According to ML-r2SCAN+rVV10, amorphous Hf49Si28Al23 oxynitride with 50% N (remark: a learned potential made the glass) has a ΔEf of -2.38 eV per atom.

According to ML-DFT-r2SCAN, a (113)-oriented tetragonal Sc2WPd9 surface (P4/mmm, No. 123) has a WF of 4.65 eV.

At the ML-DFT-r2SCAN level, hexagonal Sr15SiPd3N2 (P-6, No. 174) shows an ωp of 1.37 eV.

At the ML-DFT-r2SCAN level, tetragonal YCo2RhB (P4/mmm, No. 123) shows a shear elastic modulus of 82 GPa.